# Values estimated by a neural network for possibly hypothetical materials

| compound | functional | result |
|---|---|---|
| Te(10-10)/GaAs(100) interface, fit 2 | ML-r2SCAN+rVV10 with HSE06 band edges | band offset VBM(Te) − VBM(GaAs) 0.33 eV |
| SrZn<sub>2</sub>P<sub>2</sub>(0001)/SrS<sub>2</sub>(100) interface | ML-r2SCAN+rVV10 with HSE06 band edges | band offset VBM(SrZn<sub>2</sub>P<sub>2</sub>) − VBM(SrS<sub>2</sub>) 0.26 eV |
| SiC(110) (F-43m)/SrZn<sub>2</sub>P<sub>2</sub>(0001) interface | ML-r2SCAN+rVV10 with HSE06 band edges | band offset VBM(SiC) − VBM(SrZn<sub>2</sub>P<sub>2</sub>) -0.79 eV |
| ZnAs(010)/Si(100) interface | ML-r2SCAN+rVV10 with HSE06 band edges | band offset VBM(ZnAs) − VBM(Si) 0.09 eV |
| HfO<sub>2</sub>(011) (Pbca)/BaAgP(10-10) interface | ML-r2SCAN+rVV10 with HSE06 band edges | band offset VBM(HfO<sub>2</sub>) − VBM(BaAgP) -4.13 eV |
| cubic C(111)/Mg<sub>2</sub>GeO<sub>4</sub>(111) interface | ML-r2SCAN+rVV10 with HSE06 band edges | band offset VBM(C) − VBM(Mg<sub>2</sub>GeO<sub>4</sub>) 1.66 eV |
| Ca<sub>4</sub>Al<sub>6</sub>O<sub>13</sub>(100)/Ba<sub>2</sub>MgWO<sub>6</sub>(100) interface | ML-r2SCAN+rVV10 with HSE06 band edges | band offset VBM(Ca<sub>4</sub>Al<sub>6</sub>O<sub>13</sub>) − VBM(Ba<sub>2</sub>MgWO<sub>6</sub>) -0.38 eV |
| F-43m CdSe(110) on Pm-3m SrTiO3(110) | ML-r2SCAN+rVV10 with HSE06 band edges | band offset VBM(CdSe) − VBM(SrTiO<sub>3</sub>) 1.61 eV |
| PtAs<sub>2</sub>(100)/Pb<sub>2</sub>ZrTiO<sub>6</sub>(110) [perovskite (100)] interface | ML-r2SCAN+rVV10 with HSE06 band edges | band offset VBM(PtAs<sub>2</sub>) − VBM(Pb<sub>2</sub>ZrTiO<sub>6</sub>) 1.87 eV |
| CdF<sub>2</sub>(110)/PbSe(110) interface | ML-r2SCAN+rVV10 with HSE06 band edges | band offset VBM(CdF<sub>2</sub>) − VBM(PbSe) -4.68 eV |
| I-42d CuBSe2(101) on R-3m NaYS2(10-14) | ML-r2SCAN+rVV10 with HSE06 band edges | band offset VBM(CuBSe<sub>2</sub>) − VBM(NaYS<sub>2</sub>) 1.57 eV |
| ZnSe(110)/BAs(110) interface | ML-r2SCAN+rVV10 with HSE06 band edges | band offset VBM(ZnSe) − VBM(BAs) -1.29 eV |
| Ba<sub>3</sub>P<sub>2</sub>O<sub>8</sub>(0001)/InSbS<sub>3</sub>(001) interface | ML-r2SCAN+rVV10 with HSE06 band edges | band offset VBM(Ba<sub>3</sub>P<sub>2</sub>O<sub>8</sub>) − VBM(InSbS<sub>3</sub>) 0.80 eV |
| Fm-3m K2O(111) on Cc Ga2Se3(010) | ML-r2SCAN+rVV10 with HSE06 band edges | band offset VBM(K<sub>2</sub>O) − VBM(Ga<sub>2</sub>Se<sub>3</sub>) 0.85 eV |
| Pnma SrHfO3(010) on Pnma P2S3(100) | ML-r2SCAN+rVV10 with HSE06 band edges | band offset VBM(SrHfO<sub>3</sub>) − VBM(P<sub>2</sub>S<sub>3</sub>) -1.37 eV |
| SbI<sub>3</sub>(0001)/AlF<sub>3</sub>(01-12) interface | ML-r2SCAN+rVV10 with HSE06 band edges | band offset VBM(SbI<sub>3</sub>) − VBM(AlF<sub>3</sub>) 6.70 eV |
| hexagonal BN(0001)/K<sub>3</sub>P(0001) interface | ML-r2SCAN+rVV10 with HSE06 band edges | band offset VBM(BN) − VBM(K<sub>3</sub>P) -4.19 eV |
| BaMgF<sub>4</sub>(010)/ZnSiO<sub>3</sub>(110) interface | ML-r2SCAN+rVV10 with HSE06 band edges | band offset VBM(BaMgF<sub>4</sub>) − VBM(ZnSiO<sub>3</sub>) -1.92 eV |
| Ba<sub>2</sub>OTe(001)/rhombohedral Al<sub>2</sub>O<sub>3</sub>(01-12) interface | ML-r2SCAN+rVV10 with HSE06 band edges | band offset VBM(Ba<sub>2</sub>OTe) − VBM(Al<sub>2</sub>O<sub>3</sub>) 2.89 eV |
| Na<sub>2</sub>O(110)/Si(100) interface, fit 4 | ML-r2SCAN+rVV10 with HSE06 band edges | band offset VBM(Na<sub>2</sub>O) − VBM(Si) -3.05 eV |
| MgI<sub>2</sub>(0001)/Pb<sub>2</sub>ZrTiO<sub>6</sub>(110) [perovskite (100)] interface | ML-r2SCAN+rVV10 with HSE06 band edges | band offset VBM(MgI<sub>2</sub>) − VBM(Pb<sub>2</sub>ZrTiO<sub>6</sub>) -1.09 eV |
| CaMg<sub>2</sub>Bi<sub>2</sub>(0001)/Sc<sub>2</sub>Te<sub>3</sub>(001) interface | ML-r2SCAN+rVV10 with HSE06 band edges | band offset VBM(CaMg<sub>2</sub>Bi<sub>2</sub>) − VBM(Sc<sub>2</sub>Te<sub>3</sub>) 0.58 eV |
| FeSe<sub>2</sub>(101)/cubic ZnS(110) interface | ML-r2SCAN+rVV10 with HSE06 band edges | band offset VBM(FeSe<sub>2</sub>) − VBM(ZnS) 0.99 eV |
| Ba<sub>2</sub>ZrO<sub>4</sub>(001)/BaHCl(001) interface | ML-r2SCAN+rVV10 with HSE06 band edges | band offset VBM(Ba<sub>2</sub>ZrO<sub>4</sub>) − VBM(BaHCl) 1.12 eV |
| KYS<sub>2</sub>(0001)/GaP(110) interface | ML-r2SCAN+rVV10 with HSE06 band edges | band offset VBM(KYS<sub>2</sub>) − VBM(GaP) 1.40 eV |
| Ca<sub>2</sub>V<sub>2</sub>O<sub>7</sub>(001)/Si(111) interface | ML-r2SCAN+rVV10 with HSE06 band edges | band offset VBM(Ca<sub>2</sub>V<sub>2</sub>O<sub>7</sub>) − VBM(Si) -3.46 eV |
| BaSe(100)/Bi<sub>2</sub>OS<sub>2</sub>(001) interface | ML-r2SCAN+rVV10 with HSE06 band edges | band offset VBM(BaSe) − VBM(Bi<sub>2</sub>OS<sub>2</sub>) 0.06 eV |
| Pnma MoO3(100) on I-4 ZnGa2S4(100) | ML-r2SCAN+rVV10 with HSE06 band edges | band offset VBM(MoO<sub>3</sub>) − VBM(ZnGa<sub>2</sub>S<sub>4</sub>) -1.33 eV |
| CuBr(110)/BAs(110) interface | ML-r2SCAN+rVV10 with HSE06 band edges | band offset VBM(CuBr) − VBM(BAs) -0.75 eV |
| LaYO<sub>3</sub>(001)/BaTiSi<sub>3</sub>O<sub>9</sub>(11-20) interface | ML-r2SCAN+rVV10 with HSE06 band edges | band offset VBM(LaYO<sub>3</sub>) − VBM(BaTiSi<sub>3</sub>O<sub>9</sub>) 1.26 eV |
| NaCl(110)/NaMgF<sub>3</sub>(101) interface | ML-r2SCAN+rVV10 with HSE06 band edges | band offset VBM(NaCl) − VBM(NaMgF<sub>3</sub>) 2.27 eV |
| Rb<sub>2</sub>Se(111)/CaO(100) interface | ML-r2SCAN+rVV10 with HSE06 band edges | band offset VBM(Rb<sub>2</sub>Se) − VBM(CaO) 0.95 eV |